Machine-learning estimates for possibly hypothetical materials

melt-quenched amorphous Ta0.72Zr0.23Si0.05O2.36 by ML-r²SCAN+rVV10 (remark: a learned potential made the glass) -> Young's modulus 97 GPa
amorphous Zr67Te20Ga13 oxide by ML-r²SCAN+rVV10 (remark: a learned potential made the glass) -> Young's modulus 105 GPa
melt-quenched amorphous Si0.6Al0.25Na0.12Ca0.03O1.665 by ML-r²SCAN+rVV10 (remark: a learned potential made the glass) -> Young's modulus 69 GPa
melt-quenched amorphous La0.68Al0.21Ta0.11O1.61 by ML-r²SCAN+rVV10 (remark: a learned potential made the glass) -> Young's modulus 87 GPa
melt-quenched amorphous Al0.69Ta0.18Hf0.13O1.745 by ML-r²SCAN+rVV10 (remark: a learned potential made the glass) -> Young's modulus 146 GPa
amorphous Ta45Hf28Ge27 oxide by ML-r²SCAN+rVV10 (remark: a learned potential made the glass) -> Young's modulus 91 GPa
melt-quenched amorphous Zr0.48Ta0.45Ba0.07O2.155 by ML-r²SCAN+rVV10 (remark: a learned potential made the glass) -> Young's modulus 106 GPa
melt-quenched amorphous Hf0.66Y0.21Al0.13O1.83 by ML-r²SCAN+rVV10 (remark: a learned potential made the glass) -> Young's modulus 142 GPa